BaAu2Zn2In (P-3m1)
functional: ML-DFT (r2SCAN)
bulk over shear modulus: 2.57

LaBiO3 (Cm), (010) surface
functional: ML-DFT (r2SCAN)
filled surface states above valence top: 0.198 eV

PuTiC₂ (P4₁22)
functional: ML-DFT (r2SCAN)
net moment: 0.040 μB per atom

Zr3NiPtAuAl3 (P-6)
functional: ML-DFT (r2SCAN)
daylight through a 10 nm film: 20.7 %

Cu₂BeSiS₄ (Pmn2₁)
functional: ML-r2SCAN+SOC
conduction spin splitting: 0.0 meV

Cr₂SnN (P6̄m2)
functional: ML-DFT (r2SCAN)
size of the spin polarisation at Fermi level: 0.9 %

GaNbVO₆ (P4₂nm)
functional: ML-r2SCAN+U shifted to the HSE06 gap
refractive index at 589 nm (across c): 2.41

BaAg₂AuTi (Imm2)
functional: ML-DFT (r2SCAN)
hydrostatic bulk modulus: 63 GPa